Machine-learning estimates, not calculations

P63/mmc Ru(10-11) on Cmc21 MoP2(010) by ML-r²SCAN+rVV10 -> work of separation 3.73 J/m²
BiInO3 (100) on top of Li2S (110) by ML-r²SCAN+rVV10 -> work of separation 1.18 J/m²
Cu3Au (111) bonded to MgB2 (10−11) by ML-r²SCAN+rVV10 (remark: this method has passed no lab check, and failed one on pairs that react) -> work of separation 2.68 J/m²
I41/amd Sn(110) on F-43m CdTe(111)B by ML-r²SCAN+rVV10 (remark: this method failed a lab check: work of separation) -> work of separation 0.69 J/m²
fcc Co (111) on top of ZrTe (11-20) by ML-r²SCAN+rVV10 -> work of separation 2.52 J/m²
CaNb2O4 (100) on top of ZnSe (110) by ML-r²SCAN+rVV10 -> work of separation 0.84 J/m²
MgAu (100) on top of ZrSi2 (010) by ML-r²SCAN+rVV10 -> work of separation 2.39 J/m²
Pm-3m YAg(100) on Cmcm Y3Ge4(001) by ML-r²SCAN+rVV10 -> work of separation 2.58 J/m²
SrRuO3 (100) on top of YGe (001) by ML-r²SCAN+rVV10 -> work of separation 2.31 J/m²
ZrW2 (111) on top of HfMo2 (111) by ML-r²SCAN+rVV10 -> work of separation 7.07 J/m²
W (110) bonded to MgAl2O4 (001) by ML-r²SCAN+rVV10 (remark: this method failed a lab check: a work of adhesion's change between two substrates) -> work of separation 1.15 J/m²
TiRu (111) on top of Er (10-11) by ML-r²SCAN+rVV10 -> work of separation 4.03 J/m²
Fm-3m Ir(110) on I-4 Ni3P(101) by ML-r²SCAN+rVV10 -> work of separation 4.35 J/m²
DyH2 (110) on top of K2Se (111) by ML-r²SCAN+rVV10 (remark: this method failed a lab check: work of separation) -> work of separation 0.43 J/m²
Fd-3m LuIr2(110) on Im-3m W(110) by ML-r²SCAN+rVV10 -> work of separation 5.06 J/m²
CuInO2 (01-12) on top of Cu2O (110) by ML-r²SCAN+rVV10 -> work of separation 1.43 J/m²
PdCu3 (111) on top of Ti8C5 (01-12) by ML-r²SCAN+rVV10 -> work of separation 3.09 J/m²
LaCu2 (0001) on top of monoclinic BiVO4 (010) by ML-r²SCAN+rVV10 (remark: this method failed a lab check: work of separation) -> work of separation 2.4 J/m²
Fd-3m ZrMo2(110) on R-3m RbLaO2(10-14) by ML-r²SCAN+rVV10 (remark: this method failed a lab check: work of separation) -> work of separation 1.31 J/m²
I4/mmm Sr4As2O(001) on Pbam Pb3O4(100) by ML-r²SCAN+rVV10 -> work of separation 1.15 J/m²
Imma BaPbO3(001) on F-43m BN(110) by ML-r²SCAN+rVV10 -> work of separation 2.41 J/m²
TbHg (111) on top of BeSe (110) by ML-r²SCAN+rVV10 (remark: this method failed a lab check: work of separation) -> work of separation 1.19 J/m²
Fm-3m PtSn2(110) on I41/amd ZrSiO4(100) by ML-r²SCAN+rVV10 (remark: this method failed a lab check: work of separation) -> work of separation 0.43 J/m²
TiTc (110) on top of In2Ge2O7 (110) by ML-r²SCAN+rVV10 (remark: this method failed a lab check: work of separation) -> work of separation 2.78 J/m²